Values estimated by a neural network for materials that may not exist (not calculations):

ML-r²SCAN predicts that VCr₂Ga in Ama2, No. 40 has a cohesive energy with spin-orbit coupling of 3.7 eV/atom. ML-r²SCAN gives Cr2Hf9Sn in P4/mmm a cohesive energy with spin-orbit coupling of 5.4 eV/atom. ML-r²SCAN predicts that AgPbSeF in P4/nmm, No. 129 has a cohesive energy with spin-orbit coupling of 3.0 eV/atom. ML-r²SCAN gives Sr₄Ca₂YZn₁₄ in Amm2, No. 38 a cohesive energy with spin-orbit coupling of 2.0 eV/atom. ML-r2SCAN+rVV10 predicts that TlAcCdSe3 in Cmcm has a cohesive energy with spin-orbit coupling of 3.7 eV/atom. ML-r²SCAN gives CuSi₁₂Ni₉Pt₉ in P4mm, No. 99 a cohesive energy with spin-orbit coupling of 5.3 eV/atom. ML-r²SCAN gives Ti₅GeIr₆ in P2/m, No. 10 a cohesive energy with spin-orbit coupling of 6.3 eV/atom. ML-r²SCAN gives Ba₂La₂As₃ in R3̄m, No. 166 a cohesive energy with spin-orbit coupling of 4.4 eV/atom. ML-r²SCAN gives Zr4NiP2 in I4/mcm a cohesive energy with spin-orbit coupling of 5.9 eV/atom. ML-r²SCAN predicts that Ni₂RhIr₃As₄ in P4̄m2, No. 115 has a cohesive energy with spin-orbit coupling of 4.7 eV/atom. ML-r²SCAN gives Na₂PbGaF₈ in P2/m, No. 10 a cohesive energy with spin-orbit coupling of 3.8 eV/atom. ML-r²SCAN predicts that Mn₁₅PtGe₄ in P4/mmm, No. 123 has a cohesive energy with spin-orbit coupling of 3.7 eV/atom. ML-r²SCAN predicts that RbAgS5 in Ibam has a cohesive energy with spin-orbit coupling of 3.0 eV/atom. ML-r²SCAN predicts that PbCd(BO3)2 in R-3 has a cohesive energy with spin-orbit coupling of 5.1 eV/atom. ML-r²SCAN gives SrIrZn₁₁ in C2/m, No. 12 a cohesive energy with spin-orbit coupling of 2.1 eV/atom. ML-r²SCAN predicts that Zn₅Au₆Ag in P6/mmm, No. 191 has a cohesive energy with spin-orbit coupling of 2.8 eV/atom. ML-r²SCAN predicts that V₅Os₂Cr in I4/mmm, No. 139 has a cohesive energy with spin-orbit coupling of 5.5 eV/atom. ML-r²SCAN gives Ca₆IrU in Amm2, No. 38 a cohesive energy with spin-orbit coupling of 3.1 eV/atom. ML-r2SCAN+rVV10 predicts that NaTlBaCl6 in P-3m1 has a cohesive energy with spin-orbit coupling of 3.3 eV/atom. ML-r²SCAN gives Ru₄Eu₃BiO₁₄ in R3̄m, No. 166 a cohesive energy with spin-orbit coupling of 5.3 eV/atom. ML-r²SCAN gives Sr₈Ca₂₄Zn₇Re in Immm, No. 71 a cohesive energy with spin-orbit coupling of 2.1 eV/atom. ML-r²SCAN gives LiNi3Pd4Pt5Au2 in P4/mmm a cohesive energy with spin-orbit coupling of 4.5 eV/atom. ML-r²SCAN gives Ti2Ta4Ga3N3 in C2/c a cohesive energy with spin-orbit coupling of 6.2 eV/atom. ML-r²SCAN gives Ba₂Ir₃AuZn₄ in P4̄m2, No. 115 a cohesive energy with spin-orbit coupling of 3.6 eV/atom.